Approximate values from a learned model for materials that may not exist (not simulated directly).

Calculations on MgCN2 [R-3m] with ML-r2SCAN meta-GGA yield an average lattice thermal conductivity κ_L at 300 K without isotope scattering (Boltzmann transport equation, r2SCAN) of 26.0 W/m·K.
With ML-r2SCAN meta-GGA, we obtain for FrYSe2 [R-3m] (temperature: 300) an average lattice thermal conductivity κ_L at 300 K without isotope scattering (Boltzmann transport equation, r2SCAN) of 2.61 W/m·K.